Machine-learning estimates (not first-principles results):

Compound; Symmetry; Case; Functional; Result
Fr6Mo6S2O25; P21; at 300 K; ML-r2SCAN; lattice thermal conductivity 0.4 W/(m K)
Ir2ZnIn2; P4/mbm; -; ML-r2SCAN; lowest plasma frequency 4.3 eV